BiTe<sub>4</sub> (P4/mcc), (210) surface by ML-r2SCAN+rVV10 -> surface energy per unit area 0.3 J/m²
CuRhY<sub>2</sub> (P4bm), (100) surface by ML-r2SCAN -> surface energy per unit area 1.4 J/m²